Output of a DFT surrogate for real and hypothetical materials (not simulated directly):

ML-r2SCAN gives hexagonal Na₄Mg₂GeB₄O₁₂(101̄0) in P6̄ a surface energy of 0.96 J/m2.
ML-r2SCAN predicts that the (01-12) surface of KBa2RuNb2O9 in P-3m1 has a surface energy of 1.12 J/m2.
ML-r2SCAN predicts that monoclinic HfZnSi₂(201̄) in P2/m has a surface energy of 1.20 J/m2.
ML-r2SCAN predicts that tetragonal Nb₆In₅Ge₃C₆(101) in P4/mmm has a surface energy of 1.08 J/m2.
ML-r2SCAN gives the (101) surface of TiMnGe in Imma a surface energy of 1.68 J/m2.
ML-r2SCAN+rVV10 gives cubic SnO₂(331) in Fm3̄m a surface energy of 1.57 J/m2.
ML-r2SCAN predicts that the (101) surface of HfZrNiP in P21/m has a surface energy of 2.06 J/m2.
ML-r2SCAN gives tetragonal CsBe₄Sb₃(001) in P4/mmm a surface energy of 0.31 J/m2.
ML-r2SCAN+rVV10 gives rhombohedral Na₂BiScTe₄(101̄1) in R3̄ a surface energy of 0.46 J/m2.
ML-r2SCAN predicts that the (100) surface of Co2VLa in I4/m has a surface energy of 1.31 J/m2.
ML-r2SCAN predicts that triclinic Nd₂Ge₂O₇(11̄0) in P1 has a surface energy of 1.08 J/m2.
ML-r2SCAN gives tetragonal Y₃ScIr₄(001) in P4/mmm a surface energy of 1.85 J/m2.